Rough figures, taken from calculations and perturbed at random.

Checked the approximate r2SCAN work of separation with slabs frozen at the interface geometry for crystalline NbTaC2 deposited on amorphous hafnium oxide, with 4.5 interfacial O atoms per nm² (remark: a learned potential made the glass) and got 3.13 J/m2.
The table lists the approximate r2SCAN+rVV10 unrelaxed interfacial cleavage energy for monolayer MoSi2N4 on Ru(10-10) as about 0.6 J/m2.
Approximate r2SCAN+rVV10 unrelaxed interfacial cleavage energy for the palladium ditelluride–WSSe monolayer (Se side down) interface: about 0.03 J/m2.
Turning to monolayer PdSe2 on Ag(111), the approximate r2SCAN+rVV10 unrelaxed interfacial cleavage energy amounts to about 1.00 J/m2.
We report the approximate r2SCAN work of separation with slabs frozen at the interface geometry for largely disordered ReZr deposited on amorphous hafnium oxide, with 4.5 interfacial O atoms per nm² (remark: a learned potential made the glass) as about 3.90 J/m2.
Method: approximate r2SCAN+rVV10; property: unrelaxed interfacial cleavage energy; structure: the palladium(110)–molybdenum ditelluride monolayer interface; value: 1.8 J/m2.
This section concerns the Ti3C2Cl2–gallium telluride monolayer interface, whose unrelaxed interfacial cleavage energy in approximate r2SCAN+rVV10 is 0.3 J/m2.
The table lists the approximate r2SCAN+rVV10 unrelaxed interfacial cleavage energy for the Ti3C2Cl2–hafnium diselenide monolayer interface as 0.3 J/m2.
According to approximate r2SCAN, the work of separation with slabs frozen at the interface geometry for crystalline NbZrN2 deposited on amorphous hafnium oxide, with 2 interfacial O atoms per nm² (remark: a learned potential made the glass) equals about 4.16 J/m2.
